Estimated by a model fitted to DFT

According to surrogate r2SCAN+rVV10, a Ni3Si (100)/Pd2Ge (10-10) stack has a work of separation of 4.07 J/m². At the surrogate r2SCAN+rVV10 level, C2/m NbSb2(001) on Pnma Ca2SiO4(010) (remark: this method failed a lab check: work of separation) shows a work of separation of 1.4 J/m². According to surrogate r2SCAN+rVV10, a Mo2N (001)/Pt (100) stack has a work of separation of 4.34 J/m². According to surrogate r2SCAN+rVV10, a TaB (001)/La10Si8O3 (10-10) stack has a work of separation of 2.97 J/m². According to surrogate r2SCAN+rVV10, a Ru (10-10)/CoPt (001) stack has a work of separation of 5.16 J/m². According to surrogate r2SCAN+rVV10, I4/m XeIF7(001) on Fm-3m KF(100) has a work of separation of 0.1 J/m². At the surrogate r2SCAN+rVV10 level, Pm-3m Ni3Si(100) on P4/nmm BaHCl(001) (remark: this method failed a lab check: work of separation) shows a work of separation of 0.82 J/m². At the surrogate r2SCAN+rVV10 level, a TaSi2 (0001)/Ta4N5 (100) stack shows a work of separation of 2.94 J/m². According to surrogate r2SCAN+rVV10, a HfC (100)/Cu2ZnGeS4 (001) stack (remark: this method failed a lab check: work of separation) has a work of separation of 1.2 J/m². At the surrogate r2SCAN+rVV10 level, a Mo3B2 (201)/Ba3P4 (100) stack (remark: this method failed a lab check: work of separation) shows a work of separation of 2.51 J/m². At the surrogate r2SCAN+rVV10 level, a Nb5N6 (0001)/Ti3O (0001) stack shows a work of separation of 3.31 J/m². At the surrogate r2SCAN+rVV10 level, P-3m1 Co2AlSi2(0001) on Fm-3m ZrC(100) shows a work of separation of 2.72 J/m².